As2 Cs3 K3 Na2 Sb1 Tl1 in R3, #146
functional: ML-r2SCAN + spin-orbit coupling
r2SCAN gap with the coupling: 0.70 eV

C₁₂H₁₁GeCl₂N₅O₃ in P-1, #2
functional: ML-r2SCAN + spin-orbit coupling
r2SCAN gap with the coupling: 2.72 eV

KRbUO4 in I4mm
functional: ML-r2SCAN + spin-orbit coupling
r2SCAN gap with the coupling: 1.71 eV

Na2KSbCl6 in R3
functional: ML-r2SCAN + spin-orbit coupling
r2SCAN gap with the coupling: 3.72 eV

RbAuGeO3 in C2/m
functional: ML-r2SCAN + spin-orbit coupling
r2SCAN gap with the coupling: 2.04 eV

C12H21F2NO3S in P21
functional: ML-r2SCAN + spin-orbit coupling
r2SCAN gap with the coupling: 4.81 eV

C16H22La2O14P4 in P-1
functional: ML-r2SCAN + spin-orbit coupling
r2SCAN gap with the coupling: 4.01 eV

CuB6P4H12C6N4 in R-3m
functional: ML-r2SCAN + spin-orbit coupling
r2SCAN gap with the coupling: 1.58 eV

FrCu2BrCl2 in P21/m
functional: ML-r2SCAN + spin-orbit coupling
r2SCAN gap with the coupling: 2.02 eV

C₁₄H₁₅CaVO₂ in P2₁, #4
functional: ML-r2SCAN + spin-orbit coupling
r2SCAN gap with the coupling: 2.60 eV

SnCa₂O₄ (tin calcium oxide) in P4₂/mbc, #135
functional: ML-r2SCAN + spin-orbit coupling
r2SCAN gap with the coupling: 3.75 eV

C10 Cd1 Cl1 F8 N3 S1 in P-1, #2
functional: ML-r2SCAN + spin-orbit coupling
r2SCAN gap with the coupling: 2.56 eV

C₄H₄O₄Pb in P2₁/c, #14
functional: ML-r2SCAN + spin-orbit coupling
r2SCAN gap with the coupling: 3.66 eV

MnAl2SeS3 in C2/m
functional: ML-r2SCAN + spin-orbit coupling
r2SCAN gap with the coupling: 2.16 eV

Rb₂LiScBr₆ (rubidium lithium scandium bromide) in R-3, #148
functional: ML-r2SCAN + spin-orbit coupling
r2SCAN gap with the coupling: 3.47 eV

O8 Rb1 Sb1 Se2 in R32, #155
functional: ML-r2SCAN + spin-orbit coupling
r2SCAN gap with the coupling: 3.34 eV